| crystal | space group | system | method | formation energy [eV] |
|---|---|---|---|---|
| Hf9ScMo3N19 | Cm | neutral N vacancy, N-rich | ML-r2SCAN | 1.5 |
| Au<sub>2</sub>Te<sub>2</sub>S | C2/m | neutral Au vacancy (VAu), Au-rich growth conditions | ML-r2SCAN+rVV10 | 0.8 |
| Mn5O8 | Pmn21 | neutral Mn vacancy, Mn-rich | ML-r2SCAN | 5.1 |
| Pd(BF<sub>4</sub>)F | C2/c | neutral F vacancy (VF), F-rich growth conditions | ML-r2SCAN+rVV10 | 4.0 |
| ScZrO<sub>4</sub> | I4<sub>1</sub>md | neutral O vacancy (VO), O-rich growth conditions | ML-r2SCAN | -0.1 |
| Os<sub>3</sub>ZrO<sub>8</sub> | P-42m | neutral O vacancy (VO), O-rich growth conditions | ML-r2SCAN | 3.7 |
| Nd<sub>3</sub>SbSe<sub>3</sub> | R3c | neutral Se vacancy (VSe), Se-rich growth conditions | ML-r2SCAN | 4.1 |
| Y<sub>2</sub>AgCuO<sub>4</sub> | R-3m | neutral Ag vacancy (VAg), Ag-rich growth conditions | ML-r2SCAN | 1.0 |
| Al<sub>3</sub>Ag<sub>2</sub> | R-3m | neutral Al vacancy (VAl), Al-rich growth conditions | ML-r2SCAN | 0.5 |
| La<sub>7</sub>O<sub>6</sub>(O<sub>2</sub>)<sub>5</sub> | C2/m | neutral O vacancy (VO), O-rich growth conditions | ML-r2SCAN | -0.4 |
| Zn2P2Se6 | R-3 | neutral Se vacancy, Se-rich | ML-r2SCAN+rVV10 | 1.0 |
| CaSnS<sub>2</sub> | P4/mmm | neutral S vacancy (VS), S-rich growth conditions | ML-r2SCAN | 3.0 |
| Ca<sub>3</sub>MgNi<sub>3</sub>Rh | P2/m | neutral Rh vacancy (VRh), Rh-rich growth conditions | ML-r2SCAN | 1.5 |
| WB | Cmcm | neutral W vacancy (VW), W-rich growth conditions | ML-r2SCAN | 0.9 |
| Ca<sub>8</sub>MgHg<sub>3</sub>As<sub>4</sub>Te<sub>6</sub> | Pm | neutral Te vacancy (VTe), Te-rich growth conditions | ML-r2SCAN+rVV10 | 3.4 |
| Mg<sub>3</sub>N | P6<sub>3</sub>22 | neutral Mg vacancy (VMg), Mg-rich growth conditions | ML-r2SCAN | 1.1 |
| K3LiHf2Te6 | C2/m | neutral Te vacancy, Te-rich | ML-r2SCAN+rVV10 | 3.7 |
| CaMg<sub>8</sub>N<sub>6</sub> | C2/m | neutral N vacancy (VN), N-rich growth conditions | ML-r2SCAN | 3.5 |
| Au2Al2Se3S | C2 | neutral S vacancy, S-rich | ML-r2SCAN | 2.7 |
| Os2GeSi2 | Pbcn | neutral Os vacancy, Os-rich | ML-r2SCAN+rVV10 | 2.9 |
| HfIn6Au6O6 | P3m1 | neutral In vacancy, In-rich | ML-r2SCAN | 2.0 |
| SrCa<sub>4</sub>Au<sub>2</sub> | P2<sub>1</sub>/m | neutral Sr vacancy (VSr), Sr-rich growth conditions | ML-r2SCAN | 1.5 |
| Al2O2Se | R-3m | neutral O vacancy, O-rich | ML-r2SCAN+rVV10 | 6.2 |
| Ru<sub>23</sub>C<sub>6</sub> | Fm-3m | neutral C vacancy (VC), C-rich growth conditions | ML-r2SCAN | 0.6 |
| Cu<sub>8</sub>HfNi<sub>7</sub>O<sub>24</sub> | P2 | neutral O vacancy (VO), O-rich growth conditions | ML-r2SCAN | 0.8 |
| Sr<sub>7</sub>YO<sub>8</sub> | Fm-3m | neutral O vacancy (VO), O-rich growth conditions | ML-r2SCAN+rVV10 | 7.0 |
| Na8ZrO6 | R-3 | neutral O vacancy, O-rich | ML-r2SCAN | 5.8 |
| Er2Ta3CuNi2Ir16 | Cmmm | neutral Ir vacancy, Ir-rich | ML-r2SCAN | 1.4 |
| DySrPb | P6<sub>3</sub>mc | neutral Sr vacancy (VSr), Sr-rich growth conditions | ML-r2SCAN | 1.1 |
| TiVN | P4/nmm | neutral N vacancy (Vac<sub>N</sub>), N-rich growth conditions | ML-r2SCAN | 4.0 |
| Mn<sub>4</sub>GaGeN<sub>2</sub> | P-6m2 | neutral Mn vacancy (VMn), Mn-rich growth conditions | ML-r2SCAN | 0.9 |
| cubic Ti<sub>2</sub>C | - | neutral C vacancy (VC), C-rich growth conditions | ML-r2SCAN | 3.2 |